Sodium replacing bismuth (Na_Bi) in tetragonal Ca4Bi2O (#139) was studied in an ML model of the study of a defect (r²SCAN+rVV10, against HSE06's band edges) (remark: further charges may be stable), where its defect's formation energy in mid-gap, under the growth that favours it equals 1.6 eV.